{"formula": "TlCu2Se2", "sg": "I4/mmm", "xc": "ML-r2SCAN meta-GGA", "plasma frequency [eV]": 3.02}
{"formula": "TlMgCl3", "sg": "Pnma", "xc": "ML-r2SCAN+rVV10", "formation energy [eV/atom]": -1.84}
{"formula": "Zn3Ga2Se6", "sg": "R3", "case": "Se self-interstitial (Se_i)", "xc": "ML-HSE06 hybrid DFT", "remark": "further charges may be stable", "transition level above valence band (+1/0) [eV]": 0.52}
{"formula": "Al0.5Ga0.5As0.125Sb0.875–InAs heterointerface on a (110) In0.6875Al0.3125P substrate", "xc": "ML-HSE06 + spin-orbit coupling", "remark": "this method failed a lab check", "hole barrier from the first layer into the second [eV]": 0.43}